Machine-learning estimates, not calculations

With ML-HSE, we obtain for a nearest-neighbor Cu(Ga)–C(Ga) pair in gallium arsenide an E_bind for Fermi level at the valence band maximum (energy cost of separating the pair) of 0.37 eV.

Calculations on a nearest-neighbor Co(i)–V(Mo) pair in 2H-molybdenum disulphide with estimated HSE yield an E_bind for V(Mo) (q = -1) + Co(i) (q = +1) → (V(Mo)-Co(i)) (q = 0) (energy cost of separating the pair) of 1.2 eV.

With estimated HSE, we obtain for a nearest-neighbor O(i)–Li(i) pair in monoclinic zirconium dioxide in P21/c an E_bind for Fermi level at the conduction band minimum (energy cost of separating the pair) of 0.61 eV.

Calculations on a nearest-neighbor Co(i)–Zn(Sn) pair in α-tin monoxide in P4/nmm with ML-estimated HSE (remark: shallow levels aren't counted) yield a charge-state transition level (+/0) referenced to the VBM of 0.05 eV.

Calculations on Ti-vacancy-assisted migration of Ti-site Ta in anatase titanium dioxide (q = -3) with ML-estimated HSE yield a migration barrier of 3.03 eV.

With estimated HSE, we obtain for a nearest-neighbor Fe(Y)–C(Y) pair in bixbyite yttria an E_bind for C(Y) (q = +1) + Fe(Y) (q = +1) → (C(Y)-Fe(Y)) (q = +2) (energy cost of separating the pair) of 0.89 eV.

With ML-estimated HSE, we obtain for F on O's site next to Re on Hf's site in monoclinic HfO2 in P21/c an E_bind for F(O) (q = +1) + Re(Hf) (q = +1) → (F(O)-Re(Hf)) (q = +2) (energy cost of separating the pair) of -0.33 eV.

Calculations on K on Ga's site next to Li on Ga's site in β-Ga2O3 in C2/m with ML-estimated HSE yield an E_bind for K(Ga) (q = -1) + Li(Ga) (q = -1) → (K(Ga)-Li(Ga)) (q = -2) (energy cost of separating the pair) of 1.41 eV.

With ML-estimated HSE, we obtain for As on Sn's site next to Si on Sn's site in rutile SnO2 in P42/mnm an E_bind for As(Sn) (q = +1) + Si(Sn) (q = +1) → (As(Sn)-Si(Sn)) (q = +2) (energy cost of separating the pair) of 0.06 eV.

Calculations on a nearest-neighbor Na(In)–N(O) pair in bixbyite indium(III) oxide with ML-predicted HSE yield an E_bind for N(O) (q = +4) + Na(In) (q = -2) → (N(O)-Na(In)) (q = +2) (energy cost of separating the pair) of 3.68 eV.

Calculations on F on N's site next to interstitial C in wurtzite GaN in P63mc with surrogate HSE (remark: shallow levels aren't counted) yield a donor ionization energy (+/0) of 0.84 eV.

With ML-HSE, we obtain for a nearest-neighbor Co(i)–Cd(Ce) pair in cubic cerium dioxide (remark: shallow levels aren't counted) a donor ionization energy (+/0) of 1.67 eV.

With ML-predicted r²SCAN, we obtain for Zr interstitial migration in tetragonal STO (q = +2) a migration barrier of 2.01 eV.

Calculations on Pt interstitial migration in orthorhombic disilicon dinitride oxide (q = +2) with ML-estimated r²SCAN yield a migration barrier of 0.97 eV.

Calculations on a nearest-neighbor Y(Si)–Ge(Si) pair in beta-silicon nitride in P63/m with ML-estimated HSE (remark: shallow levels aren't counted) yield a charge-state transition level (+/0) referenced to the VBM of 0.23 eV.

With ML-predicted HSE, we obtain for interstitial Fe next to interstitial O in diamond-cubic Ge in Fd-3m (remark: shallow levels aren't counted) a charge-state transition level (+/0) referenced to the VBM of 0.49 eV.

With ML-HSE, we obtain for Mo migration by the interstitial mechanism in AlAs in F-43m (zinc-blende, charge +2) a migration barrier of 1.47 eV.

With surrogate HSE, we obtain for I on Ge's site next to interstitial O in zinc-blende SiGe in F-43m (an ordered alloy) (remark: shallow levels aren't counted) a charge-state transition level (3+/2+) referenced to the VBM of 0.45 eV.

With surrogate HSE, we obtain for Cl on C's site next to O on C's site in C in Fd-3m (remark: shallow levels aren't counted) a charge-state transition level (2+/+) under the CBM of 4.34 eV.

Calculations on a pair made of an interstitial vanadium atom and a S substitutional in silicon with surrogate HSE yield an E_bind for S(Si) (q = 0) + vanadium(i) (q = +1) → (S(Si)-vanadium(i)) (q = +1) (energy cost of separating the pair) of 1.6 eV.

Calculations on Zr interstitial migration in bulk 2H-tungsten diselenide (q = 0) with ML-predicted HSE yield a migration barrier of 1.63 eV.

With ML-r²SCAN, we obtain for Cr migration by the interstitial mechanism in CdTe in F-43m (zinc-blende, charge 0) a migration barrier of 0.49 eV.

With ML-HSE, we obtain for N interstitial migration in wurtzite beryllium oxide (q = +1) a migration barrier of 2.42 eV.

With surrogate HSE, we obtain for a nearest-neighbor Fe(i)–Cl(O) pair in α-aluminum oxide in R-3c (remark: shallow levels aren't counted) a charge-state transition level (4+/3+) under the CBM of 6.99 eV.